Learned estimates of DFT results for real and hypothetical materials

Ca8AuAs5 in I-4 by ML-DFT (r2SCAN) => predicted band gap Eg 1.29 eV
ReNiSbRh3W3 in Cm by ML-DFT (r2SCAN) => shear modulus G 113 GPa
scandium zirconium oxide (Sc2Zr5O13) in Cmcm by ML-DFT (r2SCAN) => high-frequency dielectric constant 4.35
face-centered cubic Al(110) deposited on cubic Laves phase LuIr2(110) by ML-r2SCAN+rVV10 (remark: this method failed a lab check) => work of interfacial separation 4.65 J/m²